Surrogate-model predictions

Al(001) on a MoN(10−11) (δ-MoN type) substrate | ML-r2SCAN+rVV10 (remark: this method has passed no lab check, and failed one on pairs that react) | ideal work of separation: 3.07 J m-2
AlO2H(100)/NaCl(100) interface | ML-r2SCAN+rVV10 | ideal work of separation: 0.34 J m-2
Fm-3m Au(111) on P21212 Pd7Se4(010) | ML-r2SCAN+rVV10 | ideal work of separation: 1.96 J m-2
LaPt2(111)/Ba5Ta4O15(0001) interface | ML-r2SCAN+rVV10 (remark: this method failed a lab check: work of separation) | ideal work of separation: 2.03 J m-2
BaO2(001)/RuS2(100) interface | ML-r2SCAN+rVV10 | ideal work of separation: 0.71 J m-2
P63/mmc NiSb(0001) on P4/mmm K2PdCl4(100) | ML-r2SCAN+rVV10 (remark: this method failed a lab check: work of separation) | ideal work of separation: 1.11 J m-2
Pd3P2S8(0001)/SrY2O4(100) interface | ML-r2SCAN+rVV10 | ideal work of separation: 0.33 J m-2
Ag2SO4(111)/HfSiO4(110) interface | ML-r2SCAN+rVV10 | ideal work of separation: 0.88 J m-2
P63/mmc AuSn(0001) on Pm-3m TmTl(111) | ML-r2SCAN+rVV10 | ideal work of separation: 2.75 J m-2
YAg(111)/LaNbO4(010) interface | ML-r2SCAN+rVV10 (remark: this method failed a lab check: work of separation) | ideal work of separation: 1.33 J m-2
LaZn5(11-21)/MgV2O6(001) interface | ML-r2SCAN+rVV10 (remark: this method failed a lab check: work of separation) | ideal work of separation: 1.31 J m-2
BaSnO3(110)/CsGeI3(11-20) interface | ML-r2SCAN+rVV10 | ideal work of separation: 0.42 J m-2
V(110)/ScNbO4(110) interface | ML-r2SCAN+rVV10 (remark: this method failed a lab check: work of separation) | ideal work of separation: 2.59 J m-2
P6/mmm CoSn(0001) on Cmc21 Al4CO4(110) | ML-r2SCAN+rVV10 (remark: this method failed a lab check: work of separation) | ideal work of separation: 1.06 J m-2
R-3m HgIn(01-12) on Fm-3m Pt(100) | ML-r2SCAN+rVV10 | ideal work of separation: 3.46 J m-2
Ta(100)/NbTe2(10-1) interface | ML-r2SCAN+rVV10 | ideal work of separation: 2.42 J m-2
R-3m PtCoO2(0001) on Pa-3 PtAs2(100) | ML-r2SCAN+rVV10 (remark: this method failed a lab check: work of separation) | ideal work of separation: 4.04 J m-2
R-3m Sb(0001) on I4/mcm CoSn2(100) | ML-r2SCAN+rVV10 | ideal work of separation: 0.58 J m-2
SrGa4(112)/AgLaOS(102) interface | ML-r2SCAN+rVV10 (remark: this method failed a lab check: work of separation) | ideal work of separation: 1.01 J m-2
Ba2OTe(001)/ferroelectric orthorhombic HfO2(100) interface | ML-r2SCAN+rVV10 | ideal work of separation: 0.88 J m-2
Pt2Si(100)/AgLaOS(102) interface | ML-r2SCAN+rVV10 (remark: this method failed a lab check: work of separation) | ideal work of separation: 1.46 J m-2
Ta2Ni(110)/cubic C(111) interface | ML-r2SCAN+rVV10 (remark: this method failed a lab check: work of separation) | ideal work of separation: 6.97 J m-2
TiRu(111)/K(111) interface | ML-r2SCAN+rVV10 | ideal work of separation: 1.35 J m-2
Cr3C2(001)/NaTmS2(10-14) interface | ML-r2SCAN+rVV10 (remark: this method failed a lab check: work of separation) | ideal work of separation: 1.8 J m-2